Properties predicted by machine learning (not first-principles results)

crystal & space group & case & method & surface energy γ [J/m²] \\
\hline
Re2W2LaC4 & P63mc, No. 186 & (10-11) surface & ML-r²SCAN & 2.4 \\
Co4Li4CN2S & Pnc2, No. 30 & (100) surface & ML-r²SCAN & 0.8 \\
InZn5La6 & Cmmm, No. 65 & (130) surface & ML-r²SCAN & 0.9 \\
Nb4SiS4 & I4/mcm, No. 140 & (111) surface & ML-PBEsol & 0.1 \\